Approximate values from a learned model for materials that may not exist

glassy Ge18.1In16.6Sn1.4O63.9 was studied in ML-r²SCAN+rVV10 (remark: a learned potential made the glass), where its formation energy E_f equals -1.76 eV atom⁻¹.
glassy Ti18.4Hf11.6Bi4.1O66 was studied in ML-r²SCAN+rVV10 (remark: a learned potential made the glass), where its formation energy E_f equals -3.27 eV atom⁻¹.
amorphous Ge61As18P21 was studied in ML-r²SCAN+rVV10 (remark: a learned potential made the glass), where its formation energy E_f equals 0.09 eV atom⁻¹.
Within ML-r²SCAN+rVV10, glassy Hf31.5Zr6.2Zn3.7O17.6N41 (remark: a learned potential made the glass) is found to have a formation energy E_f of -2.22 eV atom⁻¹.
glassy Bi28.1Si9.9O62 was studied in ML-r²SCAN+rVV10 (remark: a learned potential made the glass), where its formation energy E_f equals -1.82 eV atom⁻¹.
amorphous B51Ti26Al23 oxide was studied in ML-r²SCAN+rVV10 (remark: a learned potential made the glass), where its formation energy E_f equals -2.87 eV atom⁻¹.
Within ML-DFT-r2SCAN, melt-quenched amorphous chromium-boron-phosphorus (84 at.% Cr, 12 at.% B and 4 at.% P) (remark: a learned potential made the glass) is found to have a formation energy E_f of 0.30 eV atom⁻¹.
Within ML-r²SCAN+rVV10, glassy germanium-arsenic-selenium-sulfur (39 at.% Ge, 16 at.% As, 19 at.% Se and 26 at.% S) (remark: a learned potential made the glass) is found to have a formation energy E_f of -0.12 eV atom⁻¹.
Within ML-DFT-r2SCAN, amorphous Zr43Co57 (remark: a learned potential made the glass) is found to have a formation energy E_f of -0.10 eV atom⁻¹.
Within ML-r²SCAN+rVV10, glassy Ta15.7Te9.2Ti5.8O69.3 (remark: a learned potential made the glass) is found to have a formation energy E_f of -2.54 eV atom⁻¹.
Within ML-r²SCAN+rVV10, glassy Ta26.4Sc6.2O51.2N16.2 (remark: a learned potential made the glass) is found to have a formation energy E_f of -2.74 eV atom⁻¹.
glassy Si17.7Sn12.2Al4.1O66 was studied in ML-r²SCAN+rVV10 (remark: a learned potential made the glass), where its formation energy E_f equals -2.48 eV atom⁻¹.
glassy Pb17.4In16.1Ga10O56.5 was studied in ML-r²SCAN+rVV10 (remark: a learned potential made the glass), where its formation energy E_f equals -1.68 eV atom⁻¹.
Within ML-r²SCAN+rVV10, amorphous Si79Cr16N5 at 2.448 g/cm³ (remark: a learned potential made the glass) is found to have a formation energy E_f of 0.14 eV atom⁻¹.
amorphous Ge47In5Se48 was studied in ML-r²SCAN+rVV10 (remark: a learned potential made the glass), where its formation energy E_f equals -0.14 eV atom⁻¹.
amorphous Si32Zr29La26Ti13 oxide was studied in ML-r²SCAN+rVV10 (remark: a learned potential made the glass), where its formation energy E_f equals -3.45 eV atom⁻¹.